Estimated by a model fitted to DFT

ML-estimated HSE06 hybrid DFT run on 4H-carborundum, (Ta_Si + F_i) complex finished: complex binding energy for Fermi energy at mid-gap (positive means attraction) = 1.13 eV
ML-estimated HSE06 hybrid DFT run on BN (F-43m), Cl on N's site next to Cl on N's site (remark: shallow levels aren't counted) finished: E(0/+) - E_VBM = 5.03 eV